ML-r²SCAN gives RbCu₅V₃O₁₃ in #2 a distance to the next valence band of its spin of 0.013 eV.
ML-r2SCAN+U+rVV10 gives TlMnAsCl₆ in #149 a distance to the next valence band of its spin of 0.211 eV.
ML-r²SCAN predicts that Ag₂NiZr₂S₆ in #162 has a distance to the next valence band of its spin of 0.008 eV.
ML-r2SCAN+rVV10 predicts that C₁₆H₂₀Cu₂MgN₂O₂₂ in #2 has a distance to the next valence band of its spin of 0.092 eV.
ML-r2SCAN+rVV10 predicts that Gd₂SiCl₂ in #164 has a distance to the next valence band of its spin of 0.000 eV.
ML-r²SCAN gives CsMoO₂(PO₄) in #70 a distance to the next valence band of its spin of 0.002 eV.
ML-r²SCAN predicts that SrCu₂V₂O₈ in #122 has a distance to the next valence band of its spin of 0.000 eV.
ML-r²SCAN predicts that Fe2HfF11 in Ibam has a distance to the next valence band of its spin of 0.009 eV.
ML-r2SCAN+U gives K₄Ni₇(PO₄)₆ in #8 a distance to the next valence band of its spin of 0.025 eV.
ML-r2SCAN+U predicts that Rb2NpFe2I10 in P422 has a distance to the next valence band of its spin of 0.001 eV.
ML-r2SCAN+rVV10 gives Pu₂NCl₃ in #12 a distance to the next valence band of its spin of 0.021 eV.
ML-r2SCAN+U gives Cr₃Zr₄(PO₄)₆ in #2 a distance to the next valence band of its spin of 0.087 eV.